ML-r²SCAN+rVV10 gives Se10H8Pt2 [P21] a hole effective mass of 1.5 m0.

ML-DFT-HSE06 predicts that PtIr5Ni6 [Immm] has a predicted VBM–CBM gap of 0.0 eV.

ML-DFT-r2SCAN predicts that Sc3GaFe4SiGe4 [Immm] has a plasma frequency ω_p of 1.8 eV.

ML-r²SCAN+rVV10 gives Al5CsS8 [F-43m] a bulk modulus of 80 GPa.

ML-r²SCAN+rVV10 predicts that AlB2Sb3 [Cc] (evaluated at temperature T = 300 K) has a phonon thermal conductivity of the isotopically pure crystal of 70 W/(m K).

ML-DFT-HSE06 gives a F dopant on an O site (F_O) in TiVO7N [Pcca] (remark: further charges may be stable) a (0/-) charge transition level above the VBM of 3.2 eV.

ML-DFT-r2SCAN predicts that LaYB4Ru2Au4 [P3m1] has a shear modulus G of 55 GPa.

ML-DFT-r2SCAN gives MnMgGe [P-62m] a predicted VBM–CBM gap of 0.0 eV.

ML-DFT-r2SCAN predicts that Zn9Ni3Pd [Fmmm] has a plasma frequency ω_p of 5.8 eV.

ML-r²SCAN with HSE06 band edges predicts that a Cl dopant on an O site (ClO) in gallium oxide (Ga2O3) [R-3c] (remark: further charges may be stable) has a (+/0) charge transition level above the VBM of 4.6 eV.

an ML model of a dielectric-dependent hybrid + SOC predicts that the interface of SrSnO3 with Ba0.5Sr0.5Zr0.75Sn0.25O3 (substrate: LaYO3(001)) (remark: this method failed a lab check) has a VBO (SrSnO3 − Ba0.5Sr0.5Zr0.75Sn0.25O3) of 0.0 eV.

ML-r²SCAN+rVV10 predicts that AgLaCaSeS2 [Imm2] has a hole effective mass of 0.9 m0.